Surrogate-model predictions

At the estimated r2SCAN+rVV10 level, the CoSn2(101) (I4/mcm)/RbHoSe2(10-14) (R-3m) interface (remark: this method failed a lab check: work of separation) shows a work of separation per unit area of 0.51 J/m2. According to estimated r2SCAN+rVV10, the NiAl(110) (Pm-3m)/LaPt2(110) (Fd-3m) interface has a work of separation per unit area of 3.02 J/m2. According to estimated r2SCAN+rVV10, the RbBr(100) (Fm-3m)/Gd3NbO7(010) (Cmcm) interface has a work of separation per unit area of 0.53 J/m2. According to estimated r2SCAN+rVV10, Pm-3m Ni3Si(111) on P-3m1 ZrSe2(0001) (remark: this method failed a lab check: work of separation) has a work of separation per unit area of 1.05 J/m2.